Estimates, from a fitted model

By comparison, the ML-estimated enthalpy of formation of UGeO$_{5}$ is -2.65 eV/atom.